These calculated values have been blurred a little, so none is exact.

Approximate r²SCAN | H migration by the interstitial mechanism in WS2 (P63/mmc, bulk 2H, charge +1) | upper limit of the migration energy for three-dimensional diffusion | 0.97 eV
The approximate r²SCAN+rVV10 functional places the interfacial work of separation for P42/mnm MgF2(100) on R-3c AlF3(01-12) at 0.9 J m-2.
At the approximate r²SCAN level, the unrelaxed W_sep for crystalline TaAlN2 on top of a-ZrO2, with 4.5 O/nm² at the interface (remark: a learned potential made the glass) is about 5.81 J m-2.
Property: unrelaxed W_sep; system: crystalline Rh on top of a-HfSiO4 (remark: a learned potential made the glass); approximate r²SCAN value: 0.6 J m-2.
[approximate HSE06] The binding energy (positive if bound) for (C_Al-N_O)⁶⁻ from C_Al³⁻ + N_O⁻ + 2 e⁻ for the nitrogen–carbon complex (N_O–C_Al) in corundum (alumina) (remark: C_Al–N_O(-6) can rearrange into a lower defect; C_Al–N_O(-6) has rearranged away from the named sites; some electrons of C_Al–N_O(-6) may be the host's own; C_Al–N_O(-6) may not be converged; the host may rearrange around C_Al–N_O(-6); the host may rearrange around C_Al(-3)) is 0.3 eV.
According to approximate r²SCAN+rVV10 with HSE06 band edges, the valence band step from InSe to SnS for the InSe/SnS vdW heterojunction (remark: this method failed a lab check: barrier for holes) equals about 1.2 eV.
With approximate r²SCAN+rVV10 with HSE06 band edges, the valence band step from InSe to WSeS for the InSe/WSeS vdW heterojunction (remark: this method failed a lab check: barrier for holes) is about 0.5 eV.
According to approximate r²SCAN, the trap level E_t − E_v (0/+) for germanium on the zirconium site in monoclinic zirconia (P21/c) equals -0.09 eV.
For the indium–gallium complex (In_Ga–Ga_As) in zinc-blende gallium arsenide, approximate HSE06 gives the binding energy (positive if bound) for (Ga_As-In_Ga)²⁻ from Ga_As²⁻ + In_Ga⁰ as 0.09 eV.
[approximate r²SCAN] The trap level E_t − E_v (2−/−) for the vacancy–hafnium complex (Va_Si–Hf_Si) in beta-silicon nitride (remark: the host may rearrange around Hf_Si–v_Si(-1); the host may rearrange around Hf_Si–v_Si(-2); Hf_Si–v_Si can rearrange into a lower defect) is 1.3 eV.
Note on the oxygen–nitrogen complex (O_i–N_C) in 4H-silicon carbide: metastable trap depth E_c − E_t (−/0) with approximate HSE06 is 2.56 eV.
Applied to barium on the zirconium site in m-zirconia, approximate HSE06 gives the metastable trap depth E_c − E_t (2−/−) as 3.82 eV.
Going by approximate r²SCAN, the Q (diffusion) for the palladium–vacancy pair moving on the gold sublattice in fcc gold should be about 1.03 eV.
For a system consisting of As for Si in plane 3 (site 1, with 2 Ge and 2 Si as neighbours) at a contact of amorphous Ti0.50(Si,Ge)0.50 on Si0.5Ge0.5, sample 9, the approximate r²SCAN (VASP, relaxed) E_seg relative to the bulk is about -0.36 eV.
Approximate r²SCAN puts the energy of the lowest-lying structure found with net charge +3 and pair distance 4.2 Å, referenced to the closest pair for the vacancy–fluorine complex (Va_O–F_O) in cubic scandium oxide (Ia-3) at about 0.37 eV.
Modelling BiTeBr on WSeS with approximate r²SCAN+rVV10 with HSE06 band edges, one finds that the conduction band step from WSeS to BiTeBr is -1.4 eV.
If you need the trap level E_t − E_v (5−/4−) for Nb on Hf's site next to a vacancy of Hf in monoclinic HfO2 (P21/c) (remark: Nb_Hf–v_Hf(-4) may not be converged; Nb_Hf–v_Hf(-5) may not be converged; Nb_Hf–v_Hf can rearrange into a lower defect; at or just beyond a band edge in HSE06), approximate PBE0 gives 6.04 eV.
With approximate HSE06, the binding energy (positive if bound) for neutral defects for the germanium–arsenic complex (Ge_Si–As_Si) in alpha-quartz silica is about 0.02 eV.
